Output of a DFT surrogate (not first-principles results)

[ML-r2SCAN+rVV10 shifted to the HSE06 gap] K3RbHfSnSe7 (P2/m, No. 10): refractive index at long wavelengths = 2.3
[ML-r²SCAN] YTm3In4 (Fm-3m, No. 225): universal anisotropy index = 7
[ML-r²SCAN] MnCu7 (Fm-3m, No. 225): largest spin moment within a sphere = 3.9 μB
[ML-r2SCAN shifted to the HSE06 gap] TlLu3O6 (Ibam, No. 72): efficiency of an ideal solar cell 0.5 μm thick by direct absorption = 3 %
[ML-r²SCAN] Zr6Ru5Pt (Immm, No. 71): least unscreened plasma energy over polarisations = 3.7 eV
[ML-r2SCAN+rVV10] KBi3Mo2O10F2 (Ama2, No. 40): vibrational free energy (298 K) = 16 meV/atom
[ML-r2SCAN+rVV10] Ba2SeS (P63/mmc, No. 194), T/K = 300: median lifetime (heat carriers) = 14 ps
[ML-r²SCAN] NiIrCuMg (F-43m, No. 216): states at Fermi level with spin-orbit coupling = 0.7 per eV per atom
[ML-r2SCAN+rVV10] SePdTe2 (P21/c, No. 14): cohesive energy with spin-orbit coupling = 3.1 eV/atom
[ML-r2SCAN+U] LiCoRhF6 (P312), at 300 K: heat capacity weighted anharmonic linewidth percent of frequency = 2.7
[ML-r²SCAN] Ca2CuPd3Sn4 (P4/mmm, No. 123): elastic constant (C44) = 16 GPa
[ML-r²SCAN] Mg3Ta5Ti13Sn3C15 (Pmma, No. 51): sunlight absorbed by an opaque piece = 48 %